Estimates, from a fitted model

compound | ML-estimated Debye temperature Θ_D [K]
Au₅Zn is 165
Rb₀.₅Na₂K₀.₅Ge₁₇ is 276
CuH₃Cl₂O₄ is 253
Ca₂W₃As₂O₂ is 295
In₂Ni₂Y is 252
Nb₅Si₄ is 531
Fe₁₇O₃Sm₂ is 362
I4/mmm Ag₂TbP₂ is 267
MgSiSb2 is 245
CoP₀.₉₂As₂.₀₈ is 454
BaRh2Si2 is 296
CsAs₂Ru₂ is 217
Ge₀.₈S₂Si₀.₂ is 264
Cu₂MgN₂ is 444
S0.96Se0.04 is 182
Sr2ZnCu2(MoO)2 is 294